ML estimates:

At the ML-r²SCAN+rVV10 level, a (101̄1)-oriented surface of trigonal YGeTe₃ [P3̄1m] shows an ionization potential of 5.43 eV.
At the ML-DFT-HSE06 level, monoclinic C₆H₇NO₃ [P2₁/m] shows an electronic permittivity of 2.72.
According to ML-r²SCAN+rVV10, orthorhombic CsBaAsS₄ [Pnma] has a predicted band gap of 2.04 eV.
According to ML-r²SCAN+rVV10 with HSE06 band edges, SrTiO₃(110) [Pm3̄m] on top of GeO₂(101̄1) [P3₁21] has a valence offset (film less substrate) of 1.80 eV.
According to an ML model of a dielectric-dependent hybrid with spin–orbit coupling, the interface of YScO₃ with SrSnₓZr₁₋ₓO₃ (x = 0.75) grown on PbHf₀.₇₅Ti₀.₂₅O₃(001) (remark: this method failed a lab check) has an electron barrier from the first layer into the second of -1.74 eV.
At the ML-r²SCAN with hybrid band edges level, the a-Er₀.₇Al₀.₃O₀.₉₁N₀.₃₉/InP interface (remark: a learned potential made the glass; this method failed a lab check; 4f levels left out) shows an electron barrier of 2.06 eV.
At the ML-DFT-r2SCAN level, Re3Ti on amorphous ZrO2 (remark: a learned potential made the glass) shows a unrelaxed work of separation of 3.59 J/m².
According to an ML model of a learned potential, amorphous As87Al13 oxide has a density of 3.40 g/cm³.
According to ML-r²SCAN+rVV10 with HSE06 band edges, the Y₂BiO₂(001) [I4/mmm]/Cs₂O(0001) [R3̄m] interface (remark: this method failed a lab check) has an electron barrier of 1.72 eV.
According to ML-DFT-r2SCAN, tetragonal SrAgCrN [P4/nmm] has a plasma frequency of 3.23 eV.
According to ML-r²SCAN with HSE06's shift, amorphous 56.2Al₂O₃·43.8BaO (remark: a learned potential made the glass; this method failed a lab check) has a predicted Tauc gap of 5.42 eV.
According to an ML model of the study of a defect (r²SCAN, against HSE06's band edges), fluorine replacing oxygen (F_O) in triclinic Al₂Si₂O₇ [P1̄] (remark: further charges may be stable) has a defect's formation energy in mid-gap, under the growth that favours it of 0.61 eV.
At the ML-DFT-r2SCAN level, tetragonal CuZnF₄ [I4̄] shows a hole mass of 14.1 m_e.
At the ML-r²SCAN+rVV10 with HSE06 band edges level, the ZrTe(101̄0) [P6̄m2]/HfO₂(100) [P4₂/nmc] interface (remark: this method failed a lab check) shows an electron barrier of 3.66 eV.
At the ML-r²SCAN+rVV10 with HSE06 band edges level, the Al(100) [Fm3̄m]/AlAs(100) [F4̄3m] interface, coincidence cell 2 (remark: this method failed a lab check) shows an electron barrier of 1.04 eV.
According to ML-DFT-r2SCAN, monoclinic K₃EuF₇ [Cm] has a hole mass of 14.3 m_e.
At the ML-DFT-r2SCAN level, NbCu2 [Immm] shows a resistivity at 300 K of 11.4 μΩ cm.
According to ML-r²SCAN+rVV10, a-Si₀.₄₉La₀.₄₄Al₀.₀₇O₀.₉₈₄N₀.₅₀₇ (remark: a learned potential made the glass) has a Young's modulus of 97 GPa.
According to ML-r²SCAN+U+rVV10, a (001)-oriented surface of monoclinic LiMnO₄ [P2₁/m] has a surface energy of 0.23 J/m2.
At the ML-DFT-r2SCAN level, a dilute V solute in Mn [Fm-3m] shows a heat of solution from its element of -0.30 eV.
According to ML-DFT-r2SCAN, orthorhombic Ca₆RhAg₅ [Cmmm] has a plasma frequency of 4.87 eV.
According to an ML model of the study of adsorption in HSE06 (starting from r²SCAN's structures), a (201̄)-oriented surface of monoclinic Cu₂ZrSe₃ [C2/m] has an adsorption energy of O by HSE06 of 1.26 eV.
At the ML-r²SCAN+rVV10 level, Cu(111) [Fm3̄m] on an YScO₃(110) [Pnma] substrate (remark: this method failed a lab check) shows a work of separation of 1.18 J/m².
At the ML-r²SCAN with HSE06 band edges level, potassium replacing barium (K_Ba) in hexagonal BaHfSi₃O₉ [P6̄c2] (remark: further charges may be stable) shows a transition level above valence band (0/-1) of 1.34 eV.